Q: What does ML-DFT-r2SCAN give for CeEr3S6(30-1) (P21/m, No. 11) (remark: 4f levels left out)?
A: The ionization potential is 4.9 eV.